compound; symmetry; functional; cohesive energy of the solid [eV per atom]
Sc3Cd2B4; P-3m1; ML-DFT-r2SCAN; 4.9
Tc4Os3Al; P-6m2; ML-DFT-r2SCAN; 6.8
La3PbO; Pm-3m; ML-r2SCAN+rVV10; 5.4
Mg8Cd3BeS12; P1; ML-DFT-r2SCAN; 3.7
ordered Ta0.8Nb0.2Os; P4/mmm; ML-DFT-r2SCAN; 8.0
Sr2Zn4Ga; P21/m; ML-DFT-r2SCAN; 2.0
Zn2HfGeO6; Pna21; ML-DFT-r2SCAN; 5.3
Y2Pd2Al; C2/c; ML-DFT-r2SCAN; 4.9
RhPtAs; P-62m; ML-DFT-r2SCAN; 5.0
Sc2Rh5GaMo2; Immm; ML-r2SCAN+rVV10; 5.9
La3AgO5; P21/m; ML-DFT-r2SCAN; 6.3
Na3U2TaN6; C2/m; ML-DFT-r2SCAN; 5.5
Zr2AgIn5; Pbam; ML-DFT-r2SCAN; 3.6
Nb2MnGe6; Fmmm; ML-DFT-r2SCAN; 4.5
ordered Zr2Si0.5Ge0.5O2; P3m1; ML-DFT-r2SCAN; 6.7
Si3SbAl3O13; P21; ML-DFT-r2SCAN; 6.0